Machine-learning estimates, not calculations

sphalerite zinc(II) selenide, Hf_Zn-Be_i pair by ML-estimated DFT-HSE06 => pairing energy (energy released on pairing) for Hf_Zn²⁺ + Be_i²⁺ → (Hf_Zn–Be_i)⁴⁺ -1.44 eV